# A fitted model's guesses for possibly hypothetical materials (not first-principles results)

When a tellurium-on-gallium antisite in orthorhombic SrGaAsTe (space group Cmc21) is calculated with ML-r2SCAN+rVV10 with HSE06 band edges (remark: further charges may be stable), the (+1/0) CTL below the CBM is 0.6 eV.

We ran ML-DD-RSH-CAM on Fe on As's site in PtSi3As2 (space group P1) (remark: further charges may be stable) and found that its (+1/0) CTL below the CBM is 0.7 eV.

When a sulfur-on-mercury antisite in cubic SrHg3S4 (space group P-43m) is calculated with ML-r2SCAN+rVV10 with HSE06 band edges (remark: further charges may be stable), the (+1/0) CTL below the CBM is 0.6 eV.

We ran ML-r2SCAN+rVV10 with HSE06 band edges on lithium at the zinc position in cubic ordered Hg0.75Zn0.25S (space group P-43m) (remark: further charges may be stable) and found that its (+1/0) CTL below the CBM is 0.9 eV.